Values estimated by a neural network for known or invented materials

[ML-r2SCAN meta-GGA] BeTa/a-HfSiO4 (remark: a learned potential made the glass; this method failed a lab check): effective work function = 4.05 eV
[ML-r2SCAN meta-GGA] ZnSiSe [Pmn21]: electronic permittivity = 8.4
[ML-r2SCAN meta-GGA] amorphous SiO2/HfO2 gate stack with 50% Ba–50% Ti oxide dipole layer (remark: a learned potential made the glass; this method failed a lab check; the HfO2 is largely crystalline): threshold shift = -0.776 V
[ML-r2SCAN meta-GGA] GaBeNaO3 (11-20) surface [R3m]: ionization potential = 5.70 eV